# Values estimated by a neural network for real and hypothetical materials (not calculations)

Ag2HgThTe3S [Cm], (110) surface / ML-r2SCAN+rVV10 / surface energy per unit area: 0.42 J/m2